Estimated by a model fitted to DFT

NaNO₃ (101̄4) grown on Ba₄Sb₂O (001)
functional: ML-estimated r²SCAN+rVV10
work of separation W_sep: 0.5 J m⁻²

CoSi₂ (110) grown on Rb₂O (110)
functional: ML-estimated r²SCAN+rVV10
remark: this method failed a lab check: work of separation
work of separation W_sep: 1.1 J m⁻²

As (0001) grown on MnPt (110)
functional: ML-estimated r²SCAN+rVV10
work of separation W_sep: 1.6 J m⁻²

Fm-3m CeO2(110) on Pnma NdRhO3(100)
functional: ML-estimated r²SCAN+rVV10
work of separation W_sep: 1.9 J m⁻²

CoAl (110)/ReB₂ (101̄0)
functional: ML-estimated r²SCAN+rVV10
remark: this method has passed no lab check, and failed one on pairs that react
work of separation W_sep: 4.5 J m⁻²

Fm-3m YB12(100) on Cmcm ZrSi(111)
functional: ML-estimated r²SCAN+rVV10
work of separation W_sep: 3.2 J m⁻²

KNbO₃ (100) grown on AgIn₅Se₈ (001)
functional: ML-estimated r²SCAN+rVV10
work of separation W_sep: 0.4 J m⁻²

Nb₃Ge (111) grown on hexagonal CdSe (101̄0)
functional: ML-estimated r²SCAN+rVV10
remark: this method failed a lab check: work of separation
work of separation W_sep: 1.7 J m⁻²